## Pb₃SbO [Pm3̄m], (100) face
ML-r2SCAN+rVV10 results
surface energy: 0.36 J/m²

## Ag₂Ga₄Zn₂La [I222]
ML-DFT-r2SCAN results
energy of formation: -0.28 eV per atom

## Ti₂Si [Immm]
ML-DFT-r2SCAN results
shear modulus: 77 GPa

## PtLaGe₂ [Pbcm]
ML-r2SCAN+rVV10 results
remark: without LO-TO splitting
top optical phonon: 238 cm⁻¹

## Zn (0001)/ScN (001) stack
ML-r2SCAN+rVV10 with HSE06 band edges results
electron barrier: -0.25 eV

## Si₀.₅₆La₀.₂₆Te₀.₁₈OxNy glass (N/(N+O) = 0.36)
ML-r2SCAN with HSE06's shift results
remark: a learned potential made the glass; this method failed a lab check
predicted Tauc gap: 3.77 eV

## Zr₀.₅₂Si₀.₄₈OxNy glass (N/(N+O) = 0.26)
ML-DFT-r2SCAN results
remark: a learned potential made the glass
static dielectric constant: 14.5

## CsH₃SSe [C2/m], (221̄) face
ML-r2SCAN+rVV10 results
ionization potential: 5.21 eV

## Fm-3m Mg2Sn(110) on P42/mnm TiO2(100)
ML-r2SCAN+rVV10 with HSE06 band edges results
valence offset (film less substrate): 3.23 eV

## Ti6Re6Si3W5 [P42/nmc]
ML-DFT-r2SCAN results
bulk modulus: 264 GPa

## Sc₀.₅₇La₀.₃₂Ta₀.₁₁OxNy glass (N/(N+O) = 0.39)
an ML model of a learned potential results
density: 5.25 g/cm³

## monolayer PbI2 on Ir(111)
ML-r2SCAN+rVV10 with HSE06 band edges results
remark: this method failed a lab check
electron barrier: 0.38 eV

## Ca4AsF5 [C2/m]
ML-r2SCANh results
remark: without LO-TO splitting
top optical phonon: 386 cm⁻¹

## Au₁₂Zn [R3̄]
ML-DFT-r2SCAN results
bulk modulus: 148 GPa

## Fr₂GeSb₂S₆ [P3̄m1]
ML-r2SCAN+rVV10 results
mean electron mass: 0.34 electron masses

## B₂O₃-TiO₂-ZrO₂ glass (34 mol% ZrO₂ and 30.7 mol% B₂O₃, balance TiO₂)
ML-r2SCAN+rVV10 results
remark: a learned potential made the glass
formation energy: -3.04 eV/atom